A fitted model's guesses for known or invented materials (not first-principles results):

ML-r²SCAN run on Be₃Ni₅Ge₂(110) surface (#63) finished: specific surface energy = 1.73 J m⁻²
ML-r2SCAN+rVV10 with HSE06 band edges run on Al(001) on ZrO2(110) (polar orthorhombic hafnia structure) finished: electron injection barrier = 1.30 eV
ML-r2SCAN, quasi-harmonic to first order run on Sc6Ca5 (Ibam) finished: α_V/3 at 300 K (r2SCAN) = 14.2 ×10⁻⁶ K⁻¹
ML-r2SCAN+rVV10 run on 72.4SiO₂–14.9B₂O₃–12.6TeO₂ glass (mol%) (remark: a learned potential made the glass) finished: formation energy = -2.66 eV/atom
ML-HSE run on Fe7AsO12 (P213) finished: predicted bandgap = 1.83 eV
ML-r²SCAN run on crystalline TaZrN2 on amorphous Al2O3 (remark: a learned potential made the glass; this method failed a lab check) finished: Φ_m,eff = 4.53 eV
ML-r²SCAN run on Ca₉Ni₆Ag₄Sn₂P₉Pt₆(110) surface (#47) finished: workfunction = 3.76 eV
ML-r²SCAN run on CuPd₆Sb₂(201̄) surface (#12) finished: workfunction = 4.66 eV
ML-RPBE run on Ag₃Fe₂B(101̄1) surface (#164) finished: N adsorption energy (RPBE) = 0.27 eV
ML-r2SCAN+rVV10 run on potassium trisulfide (100) [Cmc2₁]/CdZnTe₂ (100) [P4̄m2] [zincblende (110)] interface (remark: this method failed a lab check) finished: work per unit area to separate the interface into two free surfaces = 0.45 J m⁻²
ML-r2SCAN+rVV10 with HSE06 band edges run on nickel monoaluminide (110)/antimonene monolayer (remark: this method failed a lab check) finished: electron injection barrier = 0.67 eV
ML-r2SCAN and r2SCAN+rVV10 run on MgSiAs2 (Pmc21) finished: low-frequency dielectric constant = 10.7